Within ML-r²SCAN+U and HSE06, Sr2Mo3O8 in P63mc, #186 is found to have a longitudinal g_max of 73 mV m/N.
Within ML-r²SCAN+rVV10 and r²SCAN, ZnGa2TeS5O in P1, #1 is found to have a longitudinal g_max of 114 mV m/N.